These calculated values have been blurred a little, so none is exact.

The table lists the approximate r²SCAN with HSE06 band edges hole injection barrier for ZnSe (110) contacted by NbN (remark: this method failed a lab check: a barrier's change between two contacts on one III–V crystal; this method failed a lab check: a barrier's change between two nitrides or other such compounds on Si or Ge) as about 0.37 eV.
System: GaN (10-10) contacted by La (remark: this method failed its lab check); functional: approximate r²SCAN with HSE06 band edges; hole injection barrier: about 2.6 eV.
The approximate r²SCAN+rVV10 with HSE06 band edges hole injection barrier for monolayer GeS on Cd(10-10) (remark: this method failed a lab check: a barrier's change between two contacts, against spectra) is about 2.0 eV.
The predicted hole injection barrier for GaP (100) contacted by TiZn2 (remark: this method failed its lab check), using approximate r²SCAN with HSE06 band edges, is about 1.45 eV.
Evaluating the hole injection barrier for AlGaSb2 (001) contacted by Zn (remark: this method failed a lab check: a barrier's change between two contacts on one III–V crystal; this method failed a lab check: a barrier's change between two nitrides or other such compounds on Si or Ge) with approximate r²SCAN with HSE06 band edges gives about 0.3 eV.
With exchange and correlation described by approximate r²SCAN+rVV10 with HSE06 band edges, the hole injection barrier for a CuAu (110) (P4/mmm)/SiO2 (101) (P4_12_12) stack (remark: this method failed a lab check: a barrier's change between two metals on one substrate) is about 4.2 eV.
In approximate r²SCAN with HSE06 band edges, the hole injection barrier associated with largely disordered IrSr/a-HfO2 (remark: a learned potential made the glass; doubtful) is about 4.13 eV.
